All values below are estimates from a machine-learned model of what the named method would give, not calculations or measurements. Some random noise has been added.

According to surrogate HSE06, the stepwise interstitial binding energy for a vacancy decorated with one N on adjacent substitutional sites in Si with the Sc interstitial attached (remark: all defects neutral) equals about 4.20 eV.
Our surrogate r2SCAN+rVV10 estimate of the work of separation after relaxation for Bi(0001) on Mo-ended SrMoO3(001) (cubic perovskite structure) with 6.4e14 atoms/cm² of Cl trapped beneath the film (remark: this method has passed no lab check, and failed one on pairs that react) is about 0.6 J/m².
The surrogate HSE06 total binding energy (energy released on assembling the neutral cluster from isolated neutral defects) for the AsGaV cluster in Ge (Fd-3m) is 2.2 eV.
The value we adopt for the surrogate r2SCAN relaxed separation work of the V(110)/TiO2(100) (rutile structure) interface with O at 0.23 monolayer coverage (remark: not checked against measurements) is 2.3 J/m².
